Estimates from a network trained on simulations for materials that may not exist

## TeO2 in P41212, Nb on Te's site
ML-DD-RSH-CAM results
remark: further charges may be stable
(+1/0) donor level below the conduction band: 1.64 eV

## Cr₂Ga₃NiYZr₂ in Amm2, orthorhombic
ML-r²SCAN results
hyperbolic bandwidth: 0.000 eV

## CaCl₆CsIn in P312, trigonal
ML-r²SCAN+rVV10 results
volume: 33.9 Å^3/atom

## SrSnGeO5 in C2/c
ML-r²SCAN results
optical reflectivity at photon energies below Eg: 0.090

## AsFMg₂O₃ in Pnma, orthorhombic, absolute temperature 300 K
ML-r²SCAN results
volumetric heat capacity at constant volume: 2.65 MJ/(m³ K)

## Ga₃MgO₁₂Sr₄ in Im-3m, cubic
ML-r²SCAN+U results
imaginary dielectric function ε2 (interband only) at 2 eV: 0.253

## AgO₁₂P₄Sc in C2/c, monoclinic, absolute temperature 300 K
ML-r²SCAN results
lattice thermal diffusivity: 0.67 mm²/s

## Au₄PdPt₅ in C2, monoclinic
ML-r²SCAN results
cohesive energy: 4.60 eV/atom